# ML estimates for real and hypothetical materials

We ran ML-r2SCAN+U on CeMnO4 (I41/amd) and found that its effective mass of holes in the a–b plane is 2.8 mₑ. We ran ML-r²SCAN on Cr2KYO8 (I-4m2, #119) and found that its effective mass of holes in the a–b plane is 5 mₑ. We ran ML-r²SCAN on MnBa2C3N6 (R-3m, #166) and found that its effective mass of holes in the a–b plane is 2.8 mₑ. We ran ML-r2SCAN+rVV10 on Cd4Hg2As9Br3 (I4) and found that its effective mass of holes in the a–b plane is 1.2 mₑ. When Nb2ZrRaO8 (P-3m1, #164) is calculated with ML-r²SCAN, the effective mass of holes in the a–b plane is 2.5 mₑ. When MgGeS2 (R-3m) is calculated with ML-r²SCAN, the effective mass of holes in the a–b plane is 0.5 mₑ. When CsRb3K2Sb2 (P3m1) is calculated with ML-r2SCAN+rVV10, the effective mass of holes in the a–b plane is 3 mₑ. We ran ML-r²SCAN on Ba2DySbO6 (R-3) and found that its effective mass of holes in the a–b plane is 2.9 mₑ.